Surrogate-model predictions

- InGaAs2(100) [zincblende (110)]/LaYO3(100): ML-estimated r²SCAN+rVV10 work of separation (WoS) 1.4 J m-2